These calculated values have been blurred a little, so none is exact

| formula | symmetry | case | functional | remark | result |
|---|---|---|---|---|---|
| h-boron nitride | - | Be_B–Mg_B | approximate DFT-HSE06 | Be_B–Mg_B(0) has rearranged away from the named sites | pairing energy for neutral defects (isolated defects minus complex) 2.03 eV |
| monoclinic gallium oxide | - | Fe_Ga–H_i | approximate DFT-HSE06 | - | pairing energy for (Fe_Ga-H_i)^{2+} from Fe_Ga^{+} + H_i^{+} (isolated defects minus complex) -0.67 eV |
| zinc-blende SiGe | F-43m | Sn_Ge–F_i, compositionally ordered alloy | approximate DFT-HSE06 | Sn_Ge–F_i(0) may not be converged; Sn_Ge(0) can rearrange into a lower defect; F_i can rearrange into a lower defect | pairing energy for neutral defects (isolated defects minus complex) -0.31 eV |
| 4H-silicon carbide | - | C_Si–F_i | approximate DFT-HSE06 | the host may rearrange around C_Si–F_i(0); C_Si–F_i can rearrange into a lower defect | pairing energy for neutral defects (isolated defects minus complex) 1.35 eV |
| zircon-type hafnium silicate | - | Ti_Hf–V_O | approximate DFT-HSE06 | some electrons of Ti_Hf–v_O(-3) may be the host's own | pairing energy for (Ti_Hf-V_O)^{3-} from Ti_Hf^{-} + V_O^{2-} (isolated defects minus complex) 0.47 eV |
| low quartz (silica) | - | Hf_Si–Hf_Si | approximate DFT-HSE06 | - | pairing energy for (Hf_Si-Hf_Si)^{0} from Hf_Si^{0} + Hf_Si^{0} (isolated defects minus complex) -0.67 eV |
| monoclinic hafnium oxide | - | F_O–Lu_Hf | approximate DFT-HSE06 | - | pairing energy for (F_O-Lu_Hf)^{-} from F_O^{0} + Lu_Hf^{-} (isolated defects minus complex) 0.54 eV |
| c-boron arsenide | - | Si_As–Si_As | approximate DFT-HSE06 | - | pairing energy for (Si_As-Si_As)^{-} from Si_As^{-} + Si_As^{-} + h⁺ (isolated defects minus complex) 0.2 eV |
| sphalerite-type cadmium telluride | - | V_Cd–V_Cd | approximate DFT-HSE06 | v_Cd–v_Cd(0) can rearrange into a lower defect; the host may rearrange around v_Cd–v_Cd(0); v_Cd–v_Cd can rearrange into a lower defect | pairing energy for neutral defects (isolated defects minus complex) 1.41 eV |
| HfZrO4 | Pc | Mg on Hf's site next to W on Hf's site, an ordered alloy | approximate DFT-HSE06 | - | (2-/-) level relative to the valence band maximum 3.32 eV |
| baddeleyite (zirconia) | - | F_O–H_i | approximate DFT-HSE06 | - | pairing energy for (F_O-H_i)^{2+} from F_O^{+} + H_i^{+} (isolated defects minus complex) -0.24 eV |
| 2H-tungsten diselenide | - | Mo_W–V_W | approximate DFT-HSE06 | - | pairing energy for EF at the VBM (isolated defects minus complex) 0.2 eV |
| diamond-cubic germanium | Fd-3m | V_Ge–O_i | approximate DFT-HSE06 | - | (2-/-) level relative to the valence band maximum 0.47 eV |
| beta-silicon nitride | - | Al_Si–C_Si | approximate DFT-HSE06 | - | (-/0) level relative to the valence band maximum 1.48 eV |
| beryllium oxide (BeO) | P63mc | vacancy-mediated Cd diffusion on the Be sublattice, wurtzite, q = -2 | approximate DFT-r2SCAN | - | migration energy barrier Em parallel to the (0 0 1) plane 1.99 eV |
| tin dioxide (SnO2) | P42/mnm | vacancy-mediated N diffusion on the O sublattice, rutile, q = +1 | approximate DFT-r2SCAN | - | migration barrier along [0 0 1] 1.53 eV |